Formula; Space group; Functional; Estimated band gap Eg [eV]
Ba6Cu9Si12Sb3Pt10Rh8; No. 134; ML-DFT (r2SCAN); 0.00